We used a machine-learned model to estimate what the named method would give for every value below; these are not calculations or measurements. Some random noise has been added.

With the ML-estimated HSE functional, the binding energy (positive if they attract) (between neutral defects) for a substitutional silver impurity next to a vanadium interstitial defect in silicon works out to 2.15 eV.
For Ag on Ge's site next to Br on Si's site in zinc-blende SiGe (F-43m, an ordered alloy), we find the ML-estimated HSE pair binding energy for neutral pair from neutral constituents (> 0 is attractive) to be 2.4 eV.
For a substitutional Zn dopant neighboring interstitial Cr in diamond-cubic germanium, we find the ML-estimated HSE association energy (positive if bound) for neutral pair from neutral constituents to be about 1.7 eV.
The predicted binding energy (positive if they attract) (between neutral defects) for a Naᵢ-Ruᵢ pair in Si-I, using ML-estimated HSE, is 1.1 eV.
Property: binding energy (isolated defects minus complex) for neutral pair from neutral constituents; system: F at a substitutional site adjacent to La at a substitutional site in Si; ML-estimated HSE value: 4.13 eV.
If ML-estimated HSE is used for a nearest-neighbor O_Si–Cr_i pair in diamond cubic Si (Fd-3m), the resulting binding energy (positive if they attract) (between neutral defects) is about 1.6 eV.
